As2 Ge1 S3 Y6 (C2/m, monoclinic)
functional: ML-r²SCAN+rVV10
mean interband ε2 from 800 to 2500 nm: 2

SnTaMnFe (F-43m)
functional: ML-DFT (r2SCAN)
mean interband ε2 from 800 to 2500 nm: 34

InZnAgPt (P4/nmm)
functional: ML-DFT (r2SCAN)
mean interband ε2 from 800 to 2500 nm: 30

Al12 Ba7 Ge11 In3 Mn3 (P3m1, trigonal)
functional: ML-DFT (r2SCAN)
mean interband ε2 from 800 to 2500 nm: 20

In2 Ni1 Pt1 (P4/mmm, tetragonal)
functional: ML-DFT (r2SCAN)
mean interband ε2 from 800 to 2500 nm: 9

F8 Mo2 Rb1 (C2/m, monoclinic)
functional: ML-DFT (r2SCAN)
mean interband ε2 from 800 to 2500 nm: 0

Cu1 Pd1 Pt1 Sn1 (Pmmm, orthorhombic)
functional: ML-DFT (r2SCAN)
mean interband ε2 from 800 to 2500 nm: 24

Hf2 Ru3 (C2/m, monoclinic)
functional: ML-DFT (r2SCAN)
mean interband ε2 from 800 to 2500 nm: 42

Au6 Ca2 Cd3 (R-3c, rhombohedral)
functional: ML-DFT (r2SCAN)
mean interband ε2 from 800 to 2500 nm: 43

Mg1 Mo1 Sc5 Sn6 (P-4, tetragonal)
functional: ML-DFT (r2SCAN)
mean interband ε2 from 800 to 2500 nm: 37

Al1 Au5 Ga2 (Pbam, orthorhombic)
functional: ML-DFT (r2SCAN)
mean interband ε2 from 800 to 2500 nm: 55

In8 La6 Pd1 Sb1 Sn1 (Pmmm, orthorhombic)
functional: ML-DFT (r2SCAN)
mean interband ε2 from 800 to 2500 nm: 39

Fe1 Ga2 In2 (C2/m, monoclinic)
functional: ML-DFT (r2SCAN)
mean interband ε2 from 800 to 2500 nm: 51

Ga3 Ge3 La2 (Pmmm, orthorhombic)
functional: ML-DFT (r2SCAN)
mean interband ε2 from 800 to 2500 nm: 54

Ga1 Ni2 Ta2 (Cmmm, orthorhombic)
functional: ML-DFT (r2SCAN)
mean interband ε2 from 800 to 2500 nm: 35

CuRe (Pm-3m)
functional: ML-DFT (r2SCAN)
mean interband ε2 from 800 to 2500 nm: 51

Pd2 Rh1 S4 (Imma, orthorhombic)
functional: ML-DFT (r2SCAN)
mean interband ε2 from 800 to 2500 nm: 21

Fe2 Ir1 Nb4 Rh7 (P2/c, monoclinic)
functional: ML-DFT (r2SCAN)
mean interband ε2 from 800 to 2500 nm: 47

In3 Ir2 Mg1 Ti15 Zr1 (P3m1, trigonal)
functional: ML-DFT (r2SCAN)
mean interband ε2 from 800 to 2500 nm: 45

Ga3 Ho4 Pd2 Ru6 Si1 (Cm, monoclinic)
functional: ML-DFT (r2SCAN)
mean interband ε2 from 800 to 2500 nm: 39

Pt1 V6 Zn1 (Pm-3, cubic)
functional: ML-DFT (r2SCAN)
mean interband ε2 from 800 to 2500 nm: 62

Ag2 Al1 Pb1 (Pmmn, orthorhombic)
functional: ML-DFT (r2SCAN)
mean interband ε2 from 800 to 2500 nm: 52

Zr4Pt3Au (P4mm)
functional: ML-DFT (r2SCAN)
mean interband ε2 from 800 to 2500 nm: 37

Al2 Au3 Ti1 (P6_3/mmc, hexagonal)
functional: ML-DFT (r2SCAN)
mean interband ε2 from 800 to 2500 nm: 42

Cu9 La2 Ta1 (P6_3/mmc, hexagonal)
functional: ML-DFT (r2SCAN)
mean interband ε2 from 800 to 2500 nm: 56

O1 V4 (Pmmm, orthorhombic)
functional: ML-DFT (r2SCAN)
mean interband ε2 from 800 to 2500 nm: 46

HfGa2Al3 (P6/mmm)
functional: ML-DFT (r2SCAN)
mean interband ε2 from 800 to 2500 nm: 61

Ca6FePt2Au3 (Fm-3m)
functional: ML-DFT (r2SCAN)
mean interband ε2 from 800 to 2500 nm: 32

Rh4Zn2In3 (C2/m)
functional: ML-DFT (r2SCAN)
mean interband ε2 from 800 to 2500 nm: 29

Cu1 Pt1 Sc1 Sr1 (Amm2, orthorhombic)
functional: ML-DFT (r2SCAN)
mean interband ε2 from 800 to 2500 nm: 31

P2 S6 Y1 (R3, rhombohedral)
functional: ML-r²SCAN+rVV10
mean interband ε2 from 800 to 2500 nm: 3

MgPtGa (P-62m)
functional: ML-DFT (r2SCAN)
mean interband ε2 from 800 to 2500 nm: 55